At the ML-r2SCAN level, amorphous SiO2/HfO2 with a mixed-oxide dipole layer (75% Te, 25% Pb) (remark: a learned potential made the glass; this method failed a lab check; the HfO2 is largely crystalline) shows a gate threshold voltage shift of -0.86 V. At the ML-r2SCAN level, amorphous ZrBaZn (atomic ratio Zr:Ba:Zn = 75:13:12) (remark: a learned potential made the glass) shows an energy of formation from the elements of 0.1 eV/atom. According to ML-r²SCAN+rVV10 with HSE06 band edges, a ZnGa2S4 (100) (I-4)/Al2O3 (0001) (R-3c) heterostructure has a valence band offset of ZnGa2S4 with respect to Al2O3 of -0.7 eV. At the ML-r2SCAN level, a dilute Mo solute in cubic Zn (space group #225) shows a heat of solution ΔH_sol from the pure element of 1.2 eV. At the ML-r²SCAN+rVV10 level, monolayer BiOI on Ag(100) shows an unrelaxed W_sep of 0.5 J m-2. According to ML-r²SCAN and HSE06, NaCaZr2F11 (space group P21/c) has a low-frequency dielectric constant of 8. According to ML-HSE06, O_{Bi} in cubic antiperovskite Sr3BiN (remark: further charges may be stable) has a donor level (0/+) above Ev of 0.5 eV. According to ML-r2SCAN, orthorhombic Rh2CuB (space group #63) has a bare plasma frequency ωpl of 4.7 eV. At the ML-r2SCAN level, triclinic NaScSi2O6(010) surface (space group #2) shows a γ_surf of 0.9 J m-2. According to ML-r2SCAN, I dissolved in Co (hcp) at 650 K has a grain boundary segregation free energy of -1.1 eV. At the ML-r2SCAN level, a largely disordered Zr3Rh gate electrode on amorphous ZrO2, with 4.5 O/nm² at the interface (remark: a learned potential made the glass) shows a rigid work of separation of 4.1 J m-2. According to ML-DD-RSH-CAM, Cl on O's site in ZnNbO3Cl (space group P-1) (remark: further charges may be stable) has a donor level (0/+) above Ev of 4.4 eV. At the ML-r²SCAN+rVV10 level, the MgGa2O4 (001) (spinel type)–W (110) interface (remark: this method failed a lab check) shows a work of separation of 1.3 J m-2. At the ML-r²SCAN+rVV10 with HSE06 band edges level, a MoSe2 (0001) (P63/mmc)/SnO2 (100) (P42/mnm) heterostructure shows a valence band offset of MoSe2 with respect to SnO2 of 3.1 eV. According to an ML model of the study of adsorption in HSE06+D4 (starting from r²SCAN's structures), rhombohedral HfNbC2(10-14) surface (space group #166) has an adsorption energy ΔE_F calculated with HSE06+D4 of -1.1 eV. According to ML-r²SCAN+rVV10, TiN (100) (Fm-3m) grown on V8N (100) (P42/mnm) (remark: this method failed a lab check) has a work of separation of 3.9 J m-2. At the ML-r²SCAN+U level, orthorhombic SrLa2CoO6(130) surface (space group #36) shows a γ_surf of 0.8 J m-2. According to ML-HSE06, V_{P} in cubic Ga8SbP7 (space group #216) (remark: further charges may be stable) has an acceptor level (−/0) above Ev of 0.9 eV. At the ML-r²SCAN with hybrid band edges level, amorphous Ta0.8Ge0.2O1.6 on monolayer MoSe2 (remark: a learned potential made the glass; this method failed a lab check) shows a conduction band offset of Ta0.8Ge0.2O1.6 with respect to MoSe2 of 0.9 eV. According to ML-r²SCAN+rVV10 with HSE06 band edges, a SnO2 (110) (P42/mnm)/BeTe (110) (F-43m) heterostructure has a valence band offset of SnO2 with respect to BeTe of -3.0 eV. At the ML-HSE06 level, tetragonal LiSr2SbO (space group #123) shows a predicted bandgap energy of 0.9 eV. At the ML-r2SCAN level, tetragonal CaPdAuSi2 (space group #119) shows a bare plasma frequency ωpl of 5.6 eV. At the ML-r2SCAN level, orthorhombic Sr4RhGa3 (space group #25) shows a shear modulus G of 16 GPa. At the ML-r2SCAN level, BaY4Si5O17 (space group P21/m) shows a low-frequency dielectric constant of 10.